Surrogate-model predictions for possibly hypothetical materials (not simulated directly).

| Crystal | Method | Remark | Result |
|---|---|---|---|
| Ba<sub>2</sub>ZnN<sub>2</sub>(001) on top of KErS<sub>2</sub>(10-14) | ML-r2SCAN+rVV10 with HSE06 band edges | 4f levels left out | VBM of Ba<sub>2</sub>ZnN<sub>2</sub> relative to KErS<sub>2</sub> 0.91 eV |
| LaGaO<sub>3</sub>(110) on top of TiO<sub>2</sub>(110) (P4<sub>2</sub>/mnm) | ML-r2SCAN+rVV10 with HSE06 band edges | - | VBM of LaGaO<sub>3</sub> relative to TiO<sub>2</sub> -0.45 eV |
| LiCl(100) on top of Rb<sub>2</sub>HgO<sub>2</sub>(001) | ML-r2SCAN+rVV10 with HSE06 band edges | - | VBM of LiCl relative to Rb<sub>2</sub>HgO<sub>2</sub> -3.75 eV |
| SnTe(100) on top of BaS(100) | ML-r2SCAN+rVV10 with HSE06 band edges | - | VBM of SnTe relative to BaS 2.21 eV |
| R-3c AlF3(10-14) on R-3m SnSb2Te4(0001) | ML-r2SCAN+rVV10 with HSE06 band edges | - | VBM of AlF<sub>3</sub> relative to SnSb<sub>2</sub>Te<sub>4</sub> -7.25 eV |
| PbS(100) on top of Sr<sub>2</sub>SnS<sub>4</sub>(100) | ML-r2SCAN+rVV10 with HSE06 band edges | - | VBM of PbS relative to Sr<sub>2</sub>SnS<sub>4</sub> 1.97 eV |
| R-3m Bi4Te3(10-14) on P4mm BaTiO3(100) | ML-r2SCAN+rVV10 with HSE06 band edges | - | VBM of Bi<sub>4</sub>Te<sub>3</sub> relative to BaTiO<sub>3</sub> 3.02 eV |
| Ge(100) on top of BiOBr(001) | ML-r2SCAN+rVV10 with HSE06 band edges | - | VBM of Ge relative to BiOBr 3.23 eV |
| CoAsS(010) on top of Ge(100) | ML-r2SCAN+rVV10 with HSE06 band edges | - | VBM of CoAsS relative to Ge -1.08 eV |
| Sb<sub>2</sub>TeSe<sub>2</sub>(0001) on top of SnSb<sub>2</sub>Te<sub>4</sub>(0001) | ML-r2SCAN+rVV10 with HSE06 band edges | - | VBM of Sb<sub>2</sub>TeSe<sub>2</sub> relative to SnSb<sub>2</sub>Te<sub>4</sub> -0.32 eV |
| GdNbO<sub>4</sub>(110) on top of MgIn<sub>2</sub>S<sub>4</sub>(100) | ML-r2SCAN+rVV10 with HSE06 band edges | 4f levels left out | VBM of GdNbO<sub>4</sub> relative to MgIn<sub>2</sub>S<sub>4</sub> -0.84 eV |
| I-42m Cu2CdSnS4(001) on I-42d ZnGeP2(110) | ML-r2SCAN+rVV10 with HSE06 band edges | - | VBM of Cu<sub>2</sub>CdSnS<sub>4</sub> relative to ZnGeP<sub>2</sub> 0.15 eV |
| Si(110) on top of SrNb<sub>2</sub>O<sub>6</sub>(010) | ML-r2SCAN+rVV10 with HSE06 band edges | - | VBM of Si relative to SrNb<sub>2</sub>O<sub>6</sub> 3.74 eV |
| La<sub>2</sub>Hf<sub>2</sub>O<sub>7</sub>(110) on top of cubic LaAlO<sub>3</sub>(110) | ML-r2SCAN+rVV10 with HSE06 band edges | - | VBM of La<sub>2</sub>Hf<sub>2</sub>O<sub>7</sub> relative to LaAlO<sub>3</sub> 0.16 eV |
| Pnma SrCaGe(001) on P-43m Cu3NbSe4(110) | ML-r2SCAN+rVV10 with HSE06 band edges | - | VBM of SrCaGe relative to Cu<sub>3</sub>NbSe<sub>4</sub> 1.62 eV |
| cubic BN(100) on top of ZnAl<sub>2</sub>S<sub>4</sub>(100) | ML-r2SCAN+rVV10 with HSE06 band edges | - | VBM of BN relative to ZnAl<sub>2</sub>S<sub>4</sub> 0.11 eV |
| MnPS<sub>3</sub>(001) on top of AlAs(111)A | ML-r2SCAN+rVV10 with HSE06 band edges | - | VBM of MnPS<sub>3</sub> relative to AlAs -1.94 eV |
| Fm-3m CaSe(100) on Cmc21 Ag2GeS3(100) | ML-r2SCAN+rVV10 with HSE06 band edges | - | VBM of CaSe relative to Ag<sub>2</sub>GeS<sub>3</sub> 0.47 eV |
| SrBi<sub>2</sub>Ta<sub>2</sub>O<sub>9</sub>(100) on top of BaSrTi<sub>2</sub>O<sub>6</sub>(100) [perovskite (110)] | ML-r2SCAN+rVV10 with HSE06 band edges | - | VBM of SrBi<sub>2</sub>Ta<sub>2</sub>O<sub>9</sub> relative to BaSrTi<sub>2</sub>O<sub>6</sub> -0.15 eV |
| AlAs(110) on top of MgO(100) | ML-r2SCAN+rVV10 with HSE06 band edges | - | VBM of AlAs relative to MgO 2.38 eV |
| cubic CdSe(110) on top of CdCN<sub>2</sub>(11-20) | ML-r2SCAN+rVV10 with HSE06 band edges | - | VBM of CdSe relative to CdCN<sub>2</sub> 0.20 eV |
| LiBr(100) on top of YVO<sub>4</sub>(100) | ML-r2SCAN+rVV10 with HSE06 band edges | - | VBM of LiBr relative to YVO<sub>4</sub> 1.62 eV |
| I-42d CuAlSe2(110) on P63/mmc MoSe2(0001), fit 2 | ML-r2SCAN+rVV10 with HSE06 band edges | - | VBM of CuAlSe<sub>2</sub> relative to MoSe<sub>2</sub> -0.56 eV |
| ZnGa<sub>2</sub>O<sub>4</sub>(111) on top of LuNiSb(110) | ML-r2SCAN+rVV10 with HSE06 band edges | - | VBM of ZnGa<sub>2</sub>O<sub>4</sub> relative to LuNiSb -4.12 eV |